# ML estimates for materials that may not exist

ML-r²SCAN with HSE06 band edges gives Mg on β-Ga2O3(001) (remark: this method failed a lab check) an electron barrier of -0.1 eV.